Wherever a method is named below, the value is a machine-learned estimate of what it would give, not a calculation or measurement. Some random noise has been added.

In the case of Y (0001) bonded to rock salt-type MgO (001) with oxygen at an areal density of 11.4 nm^-2 in between (remark: not checked against measurements), the relaxed work of adhesion from ML-estimated r2SCAN meta-GGA is 0.7 J/m^2.
The short answer is that the ML-estimated r2SCAN meta-GGA work of separation after relaxation for Sb (0001)/B-terminated aluminium diboride-type ZrB₂ (0001) with nitrogen at a dose of 6.7e14 cm^-2 between film and substrate (remark: not checked against measurements) is about 0.12 J/m^2.
The work of adhesion (energy per area to part the interface into relaxed surfaces, leaving the impurity where the energy is lower) for Sr (001) bonded to Ti-terminated aluminium diboride-type TiB₂ (0001) with an amount of nitrogen equivalent to 2.17 ML in between (remark: not checked against measurements), according to ML-estimated r2SCAN meta-GGA, is 2.4 J/m^2.
Method: ML-estimated r²SCAN+rVV10; property: work of adhesion (energy per area to part the interface into relaxed surfaces, leaving the impurity where the energy is lower); structure: the Ag (111)/rutile-type RuO₂ (101) interface with fluorine impurities at 3.1e14 cm⁻² (remark: this method has passed no lab check, and failed one on pairs that react); value: about 1.4 J/m^2.
Within the ML-estimated r2SCAN meta-GGA approximation, the relaxed separation work (lower of the values for leaving the impurity on the film or on the substrate) for the Sn (100)/spinel-type ZnAl₂O₄ (001) boundary decorated with manganese impurities at 9.2e14 cm⁻² (remark: not checked against measurements) takes the value about 0.82 J/m^2.
ML-estimated r²SCAN+rVV10 | Ni (001) in contact with SrO-terminated cubic perovskite-type SrTiO₃ (001) across an interface containing 10.5 atoms/nm² of boron (remark: this method failed a lab check: a work of adhesion's change between two substrates) | relaxed film-substrate work of separation | 2.6 J/m^2
With exchange and correlation described by ML-estimated r²SCAN+rVV10, the interfacial work of separation (both surfaces relaxed, impurity retained by the one that binds it more strongly) for Ag (001) on Fe2P-type Pd₂Si (112̄1) with 4.7 titanium atoms per square nanometre trapped beneath the film (remark: this method has passed no lab check, and failed one on pairs that react) is 2.9 J/m^2.
The value we adopt for the ML-estimated r²SCAN+rVV10 relaxed work of adhesion of Re (0001) bonded to HfO₂ (101) (tetragonal zirconia type) with hydrogen impurities at 1.3e15 cm⁻² in between (remark: this method failed a lab check: a work of adhesion's change between two substrates) is 0.4 J/m^2.
In this work, the separation energy per unit area (after relaxation, impurity kept on the side that minimizes the energy) for the Rh (001)/HfO₂ (1̄11) (baddeleyite type) interface after the addition of 3.4 atoms/nm² of boron (remark: not checked against measurements) at the ML-estimated r2SCAN meta-GGA level is 0.8 J/m^2.
The ML-estimated r²SCAN+rVV10 relaxed separation work for the Sb (0001)/Co2Si-type Ni₂Si (100) boundary decorated with an amount of titanium equivalent to 1.62 ML (remark: this method has passed no lab check, and failed one on pairs that react) is 2.43 J/m^2.
Here the separation energy per unit area (after relaxation, impurity kept on the side that minimizes the energy) for Mo (110) on FeSi-type CoSi (110) with 9.8 atoms of carbon per square nanometre where the two meet (remark: this method has passed no lab check, and failed one on pairs that react) is given by ML-estimated r²SCAN+rVV10 as about 3.0 J/m^2.
For Pd (001) bonded to TiO₂ (110) (rutile type) with 11.1 atoms of titanium per square nanometre in between (remark: not checked against measurements), we find the ML-estimated r2SCAN meta-GGA relaxed interfacial work of separation to be about 3.2 J/m^2.
As for CrB-type TaB (111) covered first with carbon at a coverage of 0.50 ML and then with Zn (0001) (remark: not checked against measurements), the relaxed work of separation (impurity left on the energetically preferred surface) with ML-estimated r2SCAN meta-GGA comes out at about 1.1 J/m^2.
Going by ML-estimated r²SCAN+rVV10, the impurity-modified work of separation for the Bi (0001)/fluorite-type CoSi₂ (110) junction incorporating nitrogen at a dose of 4.2e14 cm^-2 (remark: this method has passed no lab check, and failed one on pairs that react) should be 0.93 J/m^2.
The table lists the ML-estimated r²SCAN+rVV10 work of separation (relaxed, with the impurity staying on whichever surface gives the lower energy) for the Cr (110)/FeB-type TiB (101) boundary decorated with an amount of carbon equivalent to 0.42 ML (remark: this method has passed no lab check, and failed one on pairs that react) as about 3.85 J/m^2.
